Surrogate-model predictions

With ML-predicted HSE06, we obtain for the (F(As)–F(As)) defect complex in AlAs a binding energy E_b (positive = bound) for F(As)× + F(As)× -> (F(As)–F(As))× of 1.17 eV.
Calculations on the (Ga(N)–As(N)) defect complex in cubic BN with surrogate HSE06 yield a binding energy E_b (positive = bound) for As(N)• + Ga(N)• -> (As(N)–Ga(N))•• of 1.26 eV.
With ML-predicted r2SCAN, we obtain for interstitial As (As(i)) diffusion in 4H-SiC (space group No. 186) (charge state +1) a migration barrier of 2.31 eV.
With ML-estimated HSE06, we obtain for interstitial Re (Re(i)) diffusion in bixbyite In2O3 (space group No. 206) (charge state +3) a migration barrier of 1.97 eV.
Calculations on the (Cl(i)–Sr(Zr)) defect complex in m-ZrO2 with estimated HSE06 yield a binding energy E_b (positive = bound) for neutral defects of 2.05 eV.
Calculations on the (Na(Mo)–As(S)) defect complex in 2H-MoS2 (space group No. 194) with estimated HSE06 (remark: shallow levels aren't counted) yield a transition level ε(0/1-) measured from the VBM of 0.43 eV.
Calculations on a vacancy of O next to interstitial Li in cubic Y2O3 (space group Ia-3) with ML-predicted HSE06 yield a binding energy E_b (positive = bound) for E_F at midgap of -0.46 eV.
With ML-HSE06, we obtain for the (Va(O)–N(O)) defect complex in baddeleyite-type HfO2 (remark: shallow levels aren't counted) a transition level ε(0/1-) measured from the VBM of 4.38 eV.
Calculations on the (Na(Si)–F(O)) defect complex in sinoite (Si2N2O) with estimated HSE06 yield a binding energy E_b (positive = bound) for E_F at midgap of 4.1 eV.
Calculations on the (N(i)–P(Si)) defect complex in quartz (SiO2) (space group No. 154) with estimated HSE06 yield a binding energy E_b (positive = bound) for neutral defects of 4.55 eV.
With ML-estimated r2SCAN, we obtain for Cr migration by the vacancy mechanism in TiN (space group Fm-3m) (rock-salt, on N's site, paired with a vacancy of N) a migration barrier of 3.68 eV.
Calculations on Ta migration by the interstitial mechanism in WS2 (space group P63/mmc) (bulk 2H, charge +1) with surrogate r2SCAN yield a migration barrier of 1.32 eV.
Calculations on interstitial N (N(i)) diffusion in fluorite-type CaF2 (space group No. 225) (charge state -3) with ML-estimated r2SCAN yield a migration barrier of 1.52 eV.
With surrogate HSE06, we obtain for the (S(P)–Fe(In)) defect complex in InP (remark: shallow levels aren't counted) a transition level ε(1+/0) measured from the VBM of 0.22 eV.
Calculations on Ge on Ti's site next to Nb on Ti's site in anatase TiO2 (space group I41/amd) with ML-HSE06 yield a binding energy E_b (positive = bound) for Fermi level at the host's own trapped hole's level of 0.02 eV.
Calculations on the (H(i)–P(O)) defect complex in β-Ga2O3 with ML-predicted HSE06 yield a binding energy E_b (positive = bound) for P(O)′ + H(i)• -> (P(O)–H(i))× of 0.98 eV.
Calculations on Ag on Ce's site next to B on Ce's site in ceria (CeO2) with ML-predicted HSE06 (remark: shallow levels aren't counted) yield a transition level ε(2-/3-) measured from the VBM of 1.63 eV.
With ML-r2SCAN, we obtain for interstitial N (N(i)) diffusion in CdTe (charge state -1) a migration barrier of 0.91 eV.
Calculations on interstitial As (As(i)) diffusion in tetragonal SnO (space group No. 129) (charge state +1) with ML-r2SCAN yield a migration barrier of 0.87 eV.
With ML-HSE06, we obtain for the (Te(O)–Ta(Sr)) defect complex in tetragonal SrTiO3 (space group No. 140) (remark: shallow levels aren't counted) a transition level ε(3+/2+) measured from the VBM of 2.85 eV.
Calculations on the (N(i)–Fe(Al)) defect complex in AlN with estimated HSE06 (remark: shallow levels aren't counted) yield a transition level ε(1-/2-) measured from the VBM of 4.07 eV.
Calculations on the (Fe(i)–S(O)) defect complex in rutile SnO2 with ML-HSE06 yield a binding energy E_b (positive = bound) for neutral defects of 0.16 eV.
With ML-HSE06, we obtain for Ca on Hf's site next to Ge on Zr's site in HfZrO4 (space group Pc) (an ordered alloy) a binding energy E_b (positive = bound) for Fermi level at the host's own trapped hole's level of 0.45 eV.
With ML-estimated HSE06, we obtain for the (Re(Al)–Al(O)) defect complex in alpha-Al2O3 (remark: shallow levels aren't counted) a transition level ε(0/1-) measured from the VBM of 5.48 eV.
With surrogate HSE06, we obtain for the (F(i)–Cl(As)) defect complex in GaAs a binding energy E_b (positive = bound) for E_F at midgap of 1.15 eV.
With surrogate HSE06, we obtain for interstitial Cu next to interstitial N in zinc-blende ZnSe (space group F-43m) a binding energy E_b (positive = bound) for neutral defects of 2.38 eV.
With ML-predicted HSE06, we obtain for the (Na(i)–C(O)) defect complex in MgO (remark: shallow levels aren't counted) a transition level ε(5+/3+) measured from the VBM of 1.33 eV.
Calculations on Zr on Ga's site next to interstitial H in InGaZnO4 (space group P2/m) (an ordered alloy) with ML-HSE06 yield a binding energy E_b (positive = bound) for Zr(Ga)• + H(i)• -> (Zr(Ga)–H(i))•• of -0.16 eV.
With surrogate HSE06, we obtain for Sb on Ga's site next to interstitial N in wurtzite GaN (space group P63mc) a binding energy E_b (positive = bound) for neutral defects of 2.08 eV.
With ML-predicted HSE06, we obtain for the (K(Si)–C(Si)) defect complex in beta-Si3N4 a binding energy E_b (positive = bound) for C(Si)× + K(Si)′′′ -> (C(Si)–K(Si))′′′ of 1.6 eV.
With estimated HSE06, we obtain for the (Fe(i)–Pt(Si)) defect complex in Si a binding energy E_b (positive = bound) for Pt(Si)× + Fe(i)× -> (Pt(Si)–Fe(i))× of 0.99 eV.
Calculations on interstitial Be (Be(i)) diffusion in zinc-blende BAs (space group No. 216) (charge state +2) with surrogate HSE06 yield a migration barrier of 0.97 eV.